ML estimates for real and hypothetical materials (not first-principles results)

ML-hybrid DFT (HSE06) run on orthorhombic As2 Ge1 Mg1 [Pna21, no. 33], (0 1 0) slab, from the bulk band edges finished: IP = 5.39 eV
ML-DFT (r2SCAN) run on rhombohedral ordered Ba0.5Ca0.5F2 [R-3m, no. 166], (01-12) slab, from the bulk band edges finished: IP = 7.78 eV
ML-DFT (r2SCAN) run on orthorhombic Ga4 O10 Sr2 Ti1 [Pmma, no. 51], (1 0 0) slab, from the bulk band edges finished: IP = 5.90 eV
ML-DFT (r2SCAN) run on TlGd9O14 [R3m], (11-20) surface, from the bulk band edges finished: IP = 3.97 eV
ML-DFT (r2SCAN) run on monoclinic Br1 Nd3 Os2 S8 [C2/c, no. 15], (2 0 -1) slab, from the bulk band edges (remark: 4f levels left out) finished: IP = 5.35 eV
ML-DFT (r2SCAN) run on hexagonal Ca6 Ga1 N5 [P63/mcm, no. 193], (10-10) slab, from the bulk band edges finished: IP = 3.10 eV
ML-hybrid DFT (HSE06) run on Cd2RhF8 [C2/m], (110) surface, from the bulk band edges finished: IP = 9.23 eV
ML-r²SCAN+rVV10 run on rhombohedral Al1 Ga1 Se3 [R3m, no. 160], (0001) slab, from the bulk band edges finished: IP = 5.80 eV
ML-hybrid DFT (HSE06) run on cubic F6 Li1 Sb1 [Fm-3m, no. 225], (1 0 0) slab, from the bulk band edges finished: IP = 12.06 eV
ML-hybrid DFT (HSE06) run on rhombohedral Ca1 Ge1 O3 [R-3, no. 148], (0001) slab, from the bulk band edges finished: IP = 4.63 eV
ML-DFT (r2SCAN) run on tetragonal B2 Cl1 Er1 O4 [P4/mmm, no. 123], (2 1 1) slab, from the bulk band edges (remark: 4f levels left out) finished: IP = 7.89 eV
ML-DFT (r2SCAN) run on orthorhombic N1 O3 Sr2 Ta1 [Cmcm, no. 63], (0 1 1) slab, from the bulk band edges finished: IP = 3.83 eV
ML-DFT (r2SCAN) run on CsRbNpO4 [I4mm], (213) surface, from the bulk band edges finished: IP = 3.76 eV
ML-r²SCAN+rVV10 run on monoclinic Li1 Mg1 Rb1 S2 [Pm, no. 6], (2 0 1) slab, from the bulk band edges finished: IP = 4.83 eV
ML-r²SCAN+rVV10 run on Hf3Bi2Mo4SO20 [P21/m], (101) surface, from the bulk band edges finished: IP = 7.47 eV
ML-hybrid DFT (HSE06) run on orthorhombic Ag2 Mg1 S4 Si1 [Pmn21, no. 31], (1 1 0) slab, from the bulk band edges finished: IP = 6.12 eV
ML-hybrid DFT (HSE06) run on trigonal Ba5 O15 Ta4 [P-3c1, no. 165], (0001) slab, from the bulk band edges finished: IP = 5.92 eV
ML-DFT (r2SCAN) run on CsO [Fddd], (010) surface, from the bulk band edges finished: IP = 2.17 eV
ML-hybrid DFT (HSE06) run on triclinic Li5 Ni6 O9 [P1, no. 1], (2 2 -1) slab, from the bulk band edges finished: IP = 5.05 eV
ML-r²SCAN+rVV10 run on tetragonal Al1 S5 Tl1 Zn2 [P-4, no. 81], (1 1 1) slab, from the bulk band edges finished: IP = 6.45 eV
ML-hybrid DFT (HSE06) run on tetragonal ordered Hg0.75Cd0.25Te [P-4m2, no. 115], (1 1 4) slab, from the bulk band edges finished: IP = 5.35 eV
ML-hybrid DFT (HSE06) run on tetragonal Ca2 Cd1 Mg2 S5 [I-4m2, no. 119], (0 0 1) slab, from the bulk band edges finished: IP = 6.24 eV
ML-hybrid DFT (HSE06) run on Sr3Ga10ZrO20 [R3m], (11-20) surface, from the bulk band edges finished: IP = 7.53 eV
ML-hybrid DFT (HSE06) run on InGe3As4 [Ima2], (501) surface, from the bulk band edges finished: IP = 5.04 eV
ML-DFT (r2SCAN) run on cubic Ca6 O8 Pt1 [Fm-3m, no. 225], (1 1 1) slab, from the bulk band edges finished: IP = 3.49 eV
ML-hybrid DFT (HSE06) run on orthorhombic Ir1 Sc1 Se3 [Pnma, no. 62], (0 0 1) slab, from the bulk band edges finished: IP = 5.67 eV
ML-DFT (r2SCAN) run on monoclinic Bi7 Ga1 O72 V24 [C2, no. 5], (0 0 1) slab, from the bulk band edges finished: IP = 7.67 eV
ML-DFT (r2SCAN) run on tetragonal O3 Sn1 Sr1 [I4/mcm, no. 140], (1 0 0) slab, from the bulk band edges finished: IP = 6.86 eV
ML-r²SCAN+rVV10 run on Ba2InAlSe5 [Cmc21], (130) surface, from the bulk band edges finished: IP = 5.28 eV
ML-hybrid DFT (HSE06) run on triclinic Cr4 Cu3 O24 P6 [P-1, no. 2], (0 0 1) slab, from the bulk band edges finished: IP = 7.72 eV
ML-hybrid DFT (HSE06) run on trigonal Bi1 Ga1 O6 S1 [P312, no. 149], (11-20) slab, from the bulk band edges finished: IP = 7.42 eV
ML-DFT (r2SCAN) run on Ra4Sn3O10 [I4/mmm], (100) surface, from the bulk band edges finished: IP = 4.67 eV